# Surrogate-model predictions for materials that may not exist (not calculations)

Sc5HfTaN8 (Immm), (110) surface, from the bulk band edges / ML-DFT-HSE06 / ionisation energy 4.44 eV
ScYO4 (C2/c) / ML-r²SCAN+rVV10 / incompressibility 168 GPa
Rh6Zr2C (Fm-3m) / ML-DFT-r2SCAN / E_f -0.74 eV atom⁻¹
HgAl2S4 (Pnma), S on Al's site / ML-r²SCAN with HSE06 band edges (remark: further charges may be stable) / (−/0) CTL above the VBM 1.55 eV
AlBiSe3 (Ama2) / ML-r²SCAN and r²SCAN+rVV10 / εs 15.8
AlGaTe3 (Cc), V_Te[0] center, Te-rich conditions / ML-DFT-r2SCAN / E_form 1.60 eV
film of Al(111) on LiYF4(112) / ML-r²SCAN+rVV10 with HSE06 band edges / ΦBn 3.26 eV
Zn5CuY (Pnma), (011) face / ML-RPBE / O adsorption energy (RPBE) -1.21 eV